ML estimates for possibly hypothetical materials (not first-principles results)

With ML-r2SCAN+rVV10 with HSE06 band edges, we obtain for C2/m Hf2Te(001) on R-3c GaF3(0001) (remark: this method failed a lab check) an n-type SBH of 0.9 eV.

With ML-r2SCAN+rVV10 with HSE06 band edges, we obtain for Pm-3m ZrRu (100) deposited on Ibam SnSe2 (010) (remark: this method failed a lab check) an n-type SBH of 0.6 eV.

Calculations on Fm-3m Ag (100) deposited on R-3m Sb2Te3 (0001) with ML-r2SCAN+rVV10 with HSE06 band edges (remark: this method failed a lab check) yield an n-type SBH of -0.3 eV.

With ML-r2SCAN+rVV10 with HSE06 band edges, we obtain for I4/mcm Mo5Si3 (100) deposited on Amm2 BaTiO3 (100) (remark: this method failed a lab check) an n-type SBH of 0.3 eV.